Crystal  Theory  Remark  Work of separation [J/m²]
SnO2(101) with an Au(100) overlayer  ML-r2SCAN+rVV10  this method failed a lab check  1.24
Pm-3m NdZn(111) on R-3m KErS2(10-14), fit 2  ML-r2SCAN+rVV10  this method failed a lab check  0.96
C2/m PaOBr3(001) on Fm-3m ScN(100)  ML-r2SCAN+rVV10  this method failed a lab check  0.34
InP(110) with a SrO2(001) overlayer, coincidence cell 3  ML-r2SCAN+rVV10  this method failed a lab check  0.60
ZrRu(110) with a Pb(100) overlayer  ML-r2SCAN+rVV10  this method failed a lab check  2.30
Ge(110) with a BaHBr(001) overlayer  ML-r2SCAN+rVV10  this method failed a lab check  0.28
TaB2(0001) with a Hf3Al3C5(0001) overlayer  ML-r2SCAN+rVV10  this method failed a lab check  4.07
InOF(101) with a BaBr2(100) overlayer  ML-r2SCAN+rVV10  this method failed a lab check  0.67
Au(111) with a Sr3P4(110) overlayer  ML-r2SCAN+rVV10  this method failed a lab check  1.45
I41md TaP(001) on Pna21 CdP2(100)  ML-r2SCAN+rVV10  this method failed a lab check  2.63
P41212 SiO2(101) on P21 HfZrO4(10-2) [ferroelectric hafnia (210)]  ML-r2SCAN+rVV10  this method failed a lab check  2.70
Li2Te(111) with a SnF3(100) overlayer  ML-r2SCAN+rVV10  this method failed a lab check  0.55
Pnma TaVO5(100) on I4/mcm BaTe2(100)  ML-r2SCAN+rVV10  this method failed a lab check  0.65
RbI(100) with a Ta2Ni(110) overlayer  ML-r2SCAN+rVV10  this method failed a lab check  0.79
AlInN2(100) [wurtzite (11-20)] with a Bi2Te3(0001) overlayer  ML-r2SCAN+rVV10  this method failed a lab check  0.49
cubic GeTe(111) with a Bi2Ru2O7(111) overlayer  ML-r2SCAN+rVV10  this method failed a lab check  1.06
CaF2(111) with a Cu2SiS3(010) overlayer, coincidence cell 2  ML-r2SCAN+rVV10  this method failed a lab check  0.67
Pnnm CrB4(100) on C2/m Zn2V2O7(110)  ML-r2SCAN+rVV10  this method failed a lab check  2.72
hexagonal CdS(0001)B with a MgAg(100) overlayer, coincidence cell 3  ML-r2SCAN+rVV10  this method failed a lab check  1.45
Cu2ZnSnS4(001) with a LaMg2(100) overlayer, coincidence cell 2  ML-r2SCAN+rVV10  this method failed a lab check  3.19
P42/mnm TaO2(101) on I4/mmm Sr2ZnN2(001)  ML-r2SCAN+rVV10  this method failed a lab check  1.58
GaSb(111)B with an In(101) overlayer, coincidence cell 2  ML-r2SCAN+rVV10  this method failed a lab check  1.05
LuVO4(100) with a Ta2N(10-10) overlayer  ML-r2SCAN+rVV10  this method failed a lab check  2.26
V2Se9(110) with a CoCr2O4(111) overlayer  ML-r2SCAN+rVV10  this method failed a lab check  0.96
Te(10-10) with an Ir3Ge7(100) overlayer  ML-r2SCAN+rVV10  this method failed a lab check  1.19
rhombohedral Al2O3(01-12) with a LiF(100) overlayer, coincidence cell 3  ML-r2SCAN+rVV10  this method failed a lab check  1.10
Sr2In2O5(100) with a Rh(111) overlayer  ML-r2SCAN+rVV10  this method failed a lab check  2.08
P63/mmc Hf3Al3C5(0001) on P63/mmc GaS(0001)  ML-r2SCAN+rVV10  this method failed a lab check  1.10
Im-3m Cs(110) on C2/c Y2SiO5(10-1)  ML-r2SCAN+rVV10  this method failed a lab check  0.50
R-3 CaMgC2O6(10-11) on Fd-3m MgAl2O4(111)  ML-r2SCAN+rVV10  this method failed a lab check  2.20
P21/m HfSe3(001) on F-43m GaAs(110)  ML-r2SCAN+rVV10  this method failed a lab check  0.26
TaAs2(20-1) with a RuO2(100) overlayer  ML-r2SCAN+rVV10  this method failed a lab check  1.95